Machine-learning estimates, not calculations

{"formula": "4H-silicon carbide", "case": "interstitial vanadium next to B substituting for C", "xc": "surrogate HSE06 hybrid DFT", "Eb (positive if bound) for (B_C–vanadium_i) (q = +2) formed from B_C (q = 0) + vanadium_i (q = +2) [eV]": 2.41}
{"formula": "monoclinic ZrO2", "sg": "P21/c", "case": "complex of selenium in place of one oxygen atom and interstitial carbon", "xc": "ML-estimated HSE06", "remark": "shallow levels aren't counted", "transition level above valence band (+8/+6) [eV]": 0.19}
{"formula": "zinc-blende GaAs", "sg": "F-43m", "case": "Zn_Ga-Cl_i complex", "xc": "ML-predicted HSE06", "complex binding energy with E_F at the valence band's top [eV]": 0.62}
{"formula": "diamond cubic Si", "sg": "Fd-3m", "case": "complex of an extra, interstitial H atom and a Li_i interstitial", "xc": "ML-predicted HSE06", "neutral binding energy [eV]": 1.59}
{"formula": "tungstenite (WS2)", "sg": "P63/mmc", "case": "Sn_W-O_i complex", "xc": "surrogate HSE06", "binding energy (positive if they attract) (Fermi level at mid-gap) [eV]": 0.02}
{"formula": "α-quartz GeO2", "sg": "P3121", "case": "Nb atom occupying a Ge site next to S on the O site", "xc": "ML-HSE06", "remark": "shallow levels aren't counted", "transition level above valence band (+3/+1) [eV]": 1.05}
{"formula": "hexagonal BN", "case": "complex of a single Cd atom replacing B and a single O interstitial at nearest-neighbour separation", "xc": "ML-predicted HSE06", "binding energy when E_F lies at the conduction band's bottom [eV]": -0.56}
{"formula": "alpha-Al2O3", "sg": "R-3c", "case": "In on Al's site next to interstitial vanadium (V, which isn't a vacancy)", "xc": "estimated HSE", "remark": "shallow levels aren't counted", "(+2/+1) CTL below the CBM [eV]": 4.05}